A fitted model's guesses.

Calculations on an interstitial H atom in Cu2HgSiTe3S (Cm) (under the most favorable growth conditions for the defect) with ML-r2SCAN+rVV10 with HSE06 band edges (remark: further charges may be stable) yield an energy of defect formation with the Fermi level at the gap centre of 1.60 eV.
With ML-r2SCAN+rVV10 with HSE06 band edges, we obtain for an As-on-Se substitution in CuP2Se (Pbca) (under the most favorable growth conditions for the defect) (remark: further charges may be stable) an energy of defect formation with the Fermi level at the gap centre of 0.96 eV.
With ML-r2SCAN with HSE06 band edges, we obtain for Sc vacancy in SrSc2TiO6 (R3) (in the growth that favours it most) (remark: further charges may be stable) an energy of defect formation with the Fermi level at the gap centre of 1.05 eV.
Calculations on an interstitial H atom in Sn2(SO4)3 (P-1) (under the most favorable growth conditions for the defect) with ML-r2SCAN+rVV10 with HSE06 band edges (remark: further charges may be stable) yield an energy of defect formation with the Fermi level at the gap centre of 1.10 eV.
Calculations on Li on Mg's site in MgZnAs2 (P212121) with an ML model of the study of a defect (r2SCAN, against HSE06's band edges) (remark: further charges may be stable) yield an energy of formation of the defect with the Fermi energy at the gap centre, in the growth limit that favours it of 0.09 eV.
With ML-r2SCAN with HSE06 band edges, we obtain for C on As's site in HgZnSi2As4 (I-4) (in the growth that favours it most) (remark: further charges may be stable) an energy of defect formation with the Fermi level at the gap centre of 2.24 eV.
With ML-r2SCAN+rVV10 with HSE06 band edges, we obtain for a Li-on-Mg antisite defect in LiMg2TlSe4 (I-42m) (under the most favorable growth conditions for the defect) (remark: further charges may be stable) an energy of defect formation with the Fermi level at the gap centre of 0.49 eV.
Calculations on an interstitial Br atom in Sn3MoO6 (C2/c) with an ML model of the study of a defect (r2SCAN+rVV10, against HSE06's band edges) (remark: further charges may be stable) yield an energy of formation of the defect with the Fermi energy at the gap centre, in the growth limit that favours it of 1.95 eV.
With ML-r2SCAN with HSE06 band edges, we obtain for S vacancy in CuCrZrS4 (P4122) (in the growth that favours it most) (remark: further charges may be stable) an energy of defect formation with the Fermi level at the gap centre of 1.44 eV.
Calculations on an interstitial H atom in Cs3CdTe3 (C2/m) (under the most favorable growth conditions for the defect) with ML-r2SCAN with HSE06 band edges (remark: further charges may be stable) yield an energy of defect formation with the Fermi level at the gap centre of 1.37 eV.
Calculations on an interstitial H atom in barium calcium tungstate (I4/m) (under the most favorable growth conditions for the defect) with ML-r2SCAN with HSE06 band edges (remark: further charges may be stable) yield an energy of defect formation with the Fermi level at the gap centre of 0.36 eV.
Calculations on a S-on-Se antisite defect in SnSeS (P3m1) (under the most favorable growth conditions for the defect) with ML-r2SCAN+rVV10 with HSE06 band edges (remark: further charges may be stable) yield an energy of defect formation with the Fermi level at the gap centre of -0.06 eV.